# Approximate values from a learned model for real and hypothetical materials (not calculations)

F3 Na2 O5 Ti3 (Cm) by ML-r²SCAN+U and HSE06 -> low-frequency dielectric constant 29.7
LiCoTe (P4/nmm) by ML-r²SCAN -> shear modulus of elasticity 23.9 GPa